Surrogate-model predictions

[estimated HSE06] 4H-CSi, complex formed by substitutional Cl on the C site and substitutional Ag on the Si site: pairing energy for Fermi level in the middle of the gap (positive = bound) = 3.74 eV
[surrogate HSE06] monoclinic HfO₂ in P2₁/c, #14, complex formed by substitutional Mo on the Hf site and substitutional Ag on the Hf site: pairing energy for Fermi level in the middle of the gap (positive = bound) = 1.43 eV
[ML-predicted HSE06] ordered Hf₀.₅Zr₀.₅O₂ in Pc, #7, complex formed by substitutional Zn on the Hf site and substitutional P on the Hf site, atomically ordered alloy: pairing energy for (P(Hf)–Zn(Hf))³⁺ formed from P(Hf)⁺ + Zn(Hf)²⁺ (positive = bound) = 0.72 eV
[ML-predicted HSE06] theta-Al₂O₃, complex formed by Cu in an interstitial position and substitutional W on the Al site: pairing energy for (W(Al)–Cuᵢ)⁴⁺ formed from W(Al)²⁺ + Cuᵢ²⁺ (positive = bound) = -1.37 eV